Learned estimates of DFT results for possibly hypothetical materials (not calculations).

Task: estimate the ML-r2SCAN result for the dilute limit of V doping in Ta (tantalum) (Im-3m).
Answer: E_sol relative to the pure solute element 0.31 eV

Q: What does ML-GW (G0W0 from r2SCAN) give for O8P2Zn3 (F222)?
A: The estimated E_gap is 6.71 eV.

Task: estimate the ML-r2SCAN result for AsBa2In3La3Pt16Sn3 (P-4m2).
Answer: K0 121 GPa

Q: What does ML-r2SCAN give for a-Al19Si46N15H20 (at.%, mass density 2.500 g cm⁻³) (remark: a learned potential made the glass)?
A: The total dielectric constant (electronic + ionic) is 13.7.